## (Ca,B)Ox-inserted amorphous SiO2/HfO2 (inserted cations: 75% Ca, 25% B)
ML-r2SCAN meta-GGA results
remark: a learned potential made the glass; this method failed a lab check; the HfO2 is largely crystalline
threshold shift: -0.72 V

## Ca2SrUO6 in P21/c, at 300 K
ML-r2SCAN meta-GGA results
isotopically pure lattice thermal conductivity: 2.3 W/(m K)

## MgPd5Au6 (01-11) surface in P-3m1, No. 164
ML-RPBE results
adsorption energy of S by RPBE: -0.8 eV

## orthorhombic PdS2(001)/tetragonal Pb2ZrTiO6(110) [perovskite (100)] junction
ML-r2SCAN+rVV10 with HSE06 band edges results
valence offset (film less substrate): 0.4 eV

## amorphous Y–Sb–C (6 at.% Y, 17 at.% Sb and 77 at.% C, density 2.881 g/cm³)
ML-r2SCAN+rVV10 results
remark: a learned potential made the glass
Young's modulus: 275 GPa

## Pd(111) on top of HfO2(100) (polar orthorhombic hafnia structure)
ML-r2SCAN+rVV10 with HSE06 band edges results
electron barrier: 2.5 eV

## ZrRh4Zn2Ge in P4/mmm, No. 123
ML-r2SCAN meta-GGA results
plasma frequency: 3.5 eV

## In0.625Al0.375As0.8125P0.1875/Mg0.5625Hg0.4375S heterostructure, coherently strained to (001)-oriented InP
ML-HSE06+SOC results
remark: this method failed a lab check
hole barrier from the first layer into the second: 1.1 eV

## Pt3TiO8 in R-3m, No. 166
ML-r2SCAN+rVV10 results
bulk modulus: 90 GPa

## Au(111)/1L-antimonene junction
ML-r2SCAN+rVV10 with HSE06 band edges results
remark: this method failed a lab check
electron barrier: 0.8 eV

## Ca8Ta3NbCu4O24 (111) surface in Fm-3m, No. 225
ML-r2SCAN meta-GGA results
ionization energy: 5.6 eV

## amorphous silicon aluminum oxide (Al/(Si+Al) = 0.13)
ML-HSE06 hybrid DFT results
remark: a learned potential made the glass
predicted gap with tail states: 6.2 eV

## Zn3TeS2 (116) surface in I-4m2, No. 119
ML-r2SCAN meta-GGA results
ionization energy: 5.8 eV

## Ag(100)/1L-ZrNCl junction
ML-r2SCAN+rVV10 with HSE06 band edges results
remark: this method failed a lab check
electron barrier: 0.1 eV

## Ta in P63/mmc, No. 194, dilute solid solution of gallium
ML-r2SCAN meta-GGA results
heat of solution from its element: -0.6 eV

## YTi3Fe4B4O20 in P-1, (02-1) surface
an ML model of the study of adsorption in HSE06 (starting from r2SCAN's structures) results
adsorption energy of OH by HSE06: 1.3 eV

## Y3Mg3IrAs2 in P-62m, No. 189
ML-r2SCAN meta-GGA results
bulk modulus: 82 GPa

## Ca28Mg8CdHg7As32 in P21, No. 4, Ca/Mg site exchange, charge: 0
ML-r2SCAN meta-GGA results
energy to exchange two nearby atoms: 0.8 eV

## SrYbSe2 in R-3m
ML-r2SCAN+rVV10 results
bulk modulus: 53 GPa

## C2H8N2S2Zn2 in Pbca, No. 61
ML-r2SCAN+rVV10 results
hole mass: 2.4 m_e

## Al27P26N (110) surface in F-43m, No. 216
ML-r2SCAN+rVV10 results
ionization energy: 5.9 eV

## TiPd4As2 in P42/mnm, No. 136
ML-r2SCAN meta-GGA results
plasma frequency: 3.0 eV

## Sb2Ga3S7 (010) surface in P21/m, No. 11
ML-r2SCAN meta-GGA results
ionization energy: 5.9 eV

## SrAl4Se7 in Pmn21, No. 31, evaluated at temperature T = 300 K
ML-r2SCAN+rVV10 results
isotopically pure lattice thermal conductivity: 0.6 W/(m K)